Surrogate-model predictions.

* HfCu2Ni7SbPd (space group Pnma): ML-r2SCAN meta-GGA shear modulus 70 GPa